Surrogate-model predictions

A complex of Ba substituting for Cu and a single Li interstitial at nearest-neighbour separation in cuprite Cu2O was studied in ML-HSE06, where its binding energy (positive if they attract) (Ba_Cu(+1) + Li_i(0) → Ba_Cu–Li_i(+1)) equals 0.01 eV.

A Ca atom occupying a Ga site next to the Ga vacancy in β-Ga2O3 was studied in surrogate HSE06 (remark: shallow levels aren't counted), where its location of ε(-2/-3) above the valence band edge equals 2.28 eV.